Estimated by a model fitted to DFT

| Compound | Theory | Remark | Ideal work of separation [J/m^2] |
|---|---|---|---|
| R32 Ni3Se2(10-11) on P63/mmc NiSb(10-11) | ML-predicted r²SCAN+rVV10 | - | 1.6 |
| P-42m AgIn5Se8(001) on Fd-3m Si(100) | ML-predicted r²SCAN+rVV10 | - | 1.1 |
| hexagonal MnSb(10-10)/hexagonal BeO(11-20) interface | ML-predicted r²SCAN+rVV10 | this method failed a lab check: work of separation | 0.2 |
| P6/mmm NbAu2(10-10) on Pm-3m YMg(111) | ML-predicted r²SCAN+rVV10 | - | 3.9 |
| tetragonal Ba2PbO4(001)/tetragonal ZrO2(100) interface | ML-predicted r²SCAN+rVV10 | - | 1.4 |
| α-GaGeTe(0001)/tetragonal AgAlSe2(101) interface | ML-predicted r²SCAN+rVV10 | - | 0.2 |
| P-3m1 Co2AlSi2(0001) on Cc Ga2Se3(010) | ML-predicted r²SCAN+rVV10 | this method failed a lab check: work of separation | 0.8 |
| Cmc21 Al4CO4(010) on I4/mcm SrS2(112) | ML-predicted r²SCAN+rVV10 | - | 0.8 |
| bcc Ta(110)/fluorite-type NiSi2(110) interface | ML-predicted r²SCAN+rVV10 | - | 4.1 |
| hexagonal Zr(10-11)/orthorhombic LaScO3(100) interface | ML-predicted r²SCAN+rVV10 | this method failed a lab check: work of separation | 2.1 |
| P21/m TaSe3(001) on P213 PdGa(110) | ML-predicted r²SCAN+rVV10 | - | 1.1 |
| Pt3Sn(111) on an IrO2(100) (rutile type) substrate | ML-predicted r²SCAN+rVV10 | this method has passed no lab check, and failed one on pairs that react | 2.3 |